Task: estimate the ML-DFT-r2SCAN result for amorphous Te0.49Ti0.22Bi0.18La0.11O1.855 (remark: a learned potential made the glass).
Answer: static relative permittivity ε_r 23.4

Task: estimate the ML-DFT-r2SCAN result for amorphous Ba0.52Sn0.34Zn0.14O1.34 (remark: a learned potential made the glass).
Answer: static relative permittivity ε_r 14.3

Q: What does ML-DFT-r2SCAN give for amorphous Ga0.37Sn0.34In0.2Zn0.09O1.625 (remark: a learned potential made the glass)?
A: The static relative permittivity ε_r is 14.0.

Task: estimate the ML-DFT-r2SCAN result for amorphous Y0.57Nb0.43O1.93 (remark: a learned potential made the glass).
Answer: static relative permittivity ε_r 21.3

Q: What does ML-DFT-r2SCAN give for amorphous Al21Se16Te63 (remark: a learned potential made the glass)?
A: The static relative permittivity ε_r is 21.3.

Q: What does ML-DFT-r2SCAN give for amorphous Ti51Al49 oxynitride with 27% N (remark: a learned potential made the glass)?
A: The static relative permittivity ε_r is 19.5.

Q: What does ML-DFT-r2SCAN give for amorphous Zr78Y17Si5 oxide (remark: a learned potential made the glass)?
A: The static relative permittivity ε_r is 22.0.

Q: What does ML-DFT-r2SCAN give for amorphous Al0.56Lu0.44O1.5 (remark: a learned potential made the glass)?
A: The static relative permittivity ε_r is 11.4.